Machine-learning estimates, not calculations

ML-HSE06 run on wurtzite GaN, Ba substituting for Ga paired with a Ge atom occupying a Ga site (remark: shallow levels aren't counted) finished: transition level above valence band (+1/0) = 0.71 eV